Surrogate-model predictions

Formula  Functional  Remark  Work of separation [J/m²]
Zn(0001) on B-ended HfB2(0001) (aluminium diboride structure)  ML-estimated r²SCAN+rVV10  this method has passed no lab check, and failed one on pairs that react  2.32
hexagonal ScB2 (10-11)/orthorhombic Co2Si (001) stack  ML-estimated r²SCAN+rVV10  -  3.64
I4/m Ti5Te4(100) on I41/amd YSi2(101)  ML-estimated r²SCAN+rVV10  -  0.88
orthorhombic PtGe (101)/L21 Co2FeAl (110) stack  ML-estimated r²SCAN+rVV10  -  3.24
P-62m Pt2Ge(10-10) on P-31c Ti3O(10-10)  ML-estimated r²SCAN+rVV10  -  4.35
orthorhombic SrZrO3 (001)/rhombohedral Ba2BiSbO6 (11-20) stack  ML-estimated r²SCAN+rVV10  -  2.28
fcc Cu (100)/hexagonal MoC (10-10) stack  ML-estimated r²SCAN+rVV10  -  3.61
cubic Mo3Ga (111)/tetragonal MoSi2 (110) stack  ML-estimated r²SCAN+rVV10  -  4.16
hexagonal Zn (0001)/fcc Ag (100) stack  ML-estimated r²SCAN+rVV10  -  1.79
P6/mmm NbAu2(10-10) on Fm-3m AgBr(100)  ML-estimated r²SCAN+rVV10  this method failed a lab check: work of separation  2.03
I4/mmm TiH2(101) on Cmcm CaTi2O4(010)  ML-estimated r²SCAN+rVV10  -  2.18
cubic CoAl (100)/β-Ta2N (0001) stack  ML-estimated r²SCAN+rVV10  -  6.31
hexagonal MoC (10-10)/rhombohedral BaGeF6 (11-20) stack  ML-estimated r²SCAN+rVV10  this method failed a lab check: work of separation  0.46
orthorhombic AuSn4 (010)/cubic Ca3SnO (100) stack  ML-estimated r²SCAN+rVV10  this method failed a lab check: work of separation  1.03
fcc Cu (111)/monoclinic Y2SiO5 (20-1) stack  ML-estimated r²SCAN+rVV10  this method failed a lab check: work of separation  0.98
P63/mmc Ti(10-11) on P4/mbm Nb3B2(111)  ML-estimated r²SCAN+rVV10  -  5.32
tetragonal SnO2 (110)/cubic RbCaF3 (110) stack  ML-estimated r²SCAN+rVV10  -  1.14
TaN (10-10) (P-62m)/hexagonal LiO (11-20) stack  ML-estimated r²SCAN+rVV10  this method failed a lab check: work of separation  5.95
Os(0001) on NbN(001) (rock salt structure)  ML-estimated r²SCAN+rVV10  this method has passed no lab check, and failed one on pairs that react  3.81
tetragonal ZnSnP2 (110)/perovskite PrScO3 (100) stack  ML-estimated r²SCAN+rVV10  -  1.27
orthorhombic Bi2TeO6 (010)/antifluorite Na2O (110) stack  ML-estimated r²SCAN+rVV10  -  1.44
cubic InP (110)/rhombohedral CdCN2 (01-12) stack  ML-estimated r²SCAN+rVV10  -  0.47
Cd (0001)/rock salt-structured LiCl (110) interface  ML-estimated r²SCAN+rVV10  this method failed a lab check: a work of adhesion's change between two substrates  0.33
cubic LaZn (111)/4H SiC (0001)A stack  ML-estimated r²SCAN+rVV10  this method failed a lab check: work of separation  3.66
cubic MgPd (110)/cubic PbSe (100) stack  ML-estimated r²SCAN+rVV10  this method failed a lab check: work of separation  1.13
cubic RhSi (110)/cubic TiRu (100) stack  ML-estimated r²SCAN+rVV10  -  4.15
cubic PdCu3 (110)/monoclinic Lu2WO6 (101) stack  ML-estimated r²SCAN+rVV10  this method failed a lab check: work of separation  1.55
tetragonal NbTe4 (110)/tetragonal Ta3B2 (100) stack  ML-estimated r²SCAN+rVV10  -  2.71
hexagonal Zr5Si3 (0001)/tetragonal MoSi2 (110) stack  ML-estimated r²SCAN+rVV10  -  3.62
tetragonal Mn2Au (001)/orthorhombic SrZnO2 (101) stack  ML-estimated r²SCAN+rVV10  this method failed a lab check: work of separation  2.14
hexagonal Na3As (0001)/cubic TiPtGe (100) stack  ML-estimated r²SCAN+rVV10  -  1.13
tetragonal Ga2AsP (100) [zincblende (110)]/rhombohedral KLaO2 (10-14) stack  ML-estimated r²SCAN+rVV10  -  0.7